| formula | space group | theory | result |
|---|---|---|---|
| tetragonal CuNi3Ru4Sb8Si8 | I-42d | ML-r²SCAN | Debye temperature 405 K |
| monoclinic AsCuO4Rb2 | P2_1/m | ML-r²SCAN | estimated least direct gap with spin-orbit coupling 2.30 eV |